Machine-learning estimates.

Calculations on Ce2MgPt3Pd4 intermetallic (P-4m2) with ML-DFT (r2SCAN) yield a universal elastic anisotropy index of 0.4.
Calculations on CrPdGa6 intermetallic (P4/mmm) with ML-DFT (r2SCAN) yield a universal elastic anisotropy index of 0.6.
Calculations on Ca1 Mn2 O14 P4 (P-1) with ML-r²SCAN+U yield a universal elastic anisotropy index of 1.9.
With ML-DFT (r2SCAN), we obtain for V2Ir3Ni3 (Pmmm) a universal elastic anisotropy index of 0.5.
With ML-DFT (r2SCAN), we obtain for Ba3In2Ga4 intermetallic (C2/m) a universal elastic anisotropy index of 0.4.
With ML-DFT (r2SCAN), we obtain for ScFRh (P63/mmc) a universal elastic anisotropy index of 4.
Calculations on S3 Se3 Te2 Th4 (Pmn21) with ML-r²SCAN+rVV10 yield a universal elastic anisotropy index of 0.27.
Calculations on the indium tantalum rhodium nitride In4TaRh3N8 (R-3m) with ML-DFT (r2SCAN) yield a universal elastic anisotropy index of 0.4.
Calculations on Ta3Ti8In4N (P6mm) with ML-DFT (r2SCAN) yield a universal elastic anisotropy index of 0.18.
Calculations on Y2Mg3Al6 (P-62m) with ML-DFT (r2SCAN) yield a universal elastic anisotropy index of 0.3.
With ML-DFT (r2SCAN), we obtain for Ca2Rh3Ga9 intermetallic (C2/c) a universal elastic anisotropy index of 0.16.
With ML-DFT (r2SCAN), we obtain for the thorium manganese silicide Th3MnSi5 (Imma) a universal elastic anisotropy index of 0.23.
Calculations on CaYSc8Rh4 (Cmcm) with ML-DFT (r2SCAN) yield a universal elastic anisotropy index of 0.9.
Calculations on the scandium iron palladium nitride Sc2FePdN (P4/mmm) with ML-DFT (r2SCAN) yield a universal elastic anisotropy index of 0.4.
With ML-DFT (r2SCAN), we obtain for Ba2PdZn3 intermetallic (Cmcm) a universal elastic anisotropy index of 0.9.
With ML-DFT (r2SCAN), we obtain for the calcium indium antimonide CaIn2Sb2 (R-3m) a universal elastic anisotropy index of 0.6.